- ZnTe5 (Cmmm): ML-r2SCAN+rVV10 dielectric loss factor ε″ at 633 nm wavelength 19.1
- LaSc2O4 (Cmcm): ML-DFT-r2SCAN dielectric loss factor ε″ at 633 nm wavelength 1.9
- TiTaMo (P3m1): ML-DFT-r2SCAN dielectric loss factor ε″ at 633 nm wavelength 23.5
- CuAl4B (I41/amd): ML-DFT-r2SCAN dielectric loss factor ε″ at 633 nm wavelength 31.1
- Sr2Pt4Ga3As (P-4m2): ML-DFT-r2SCAN dielectric loss factor ε″ at 633 nm wavelength 15.9
- AgGeS (P213): ML-DFT-r2SCAN dielectric loss factor ε″ at 633 nm wavelength 9.5
- LiNiGa (P63/mmc): ML-DFT-r2SCAN dielectric loss factor ε″ at 633 nm wavelength 12.6
- Y2Ir3Au (R-3m): ML-DFT-r2SCAN dielectric loss factor ε″ at 633 nm wavelength 26.9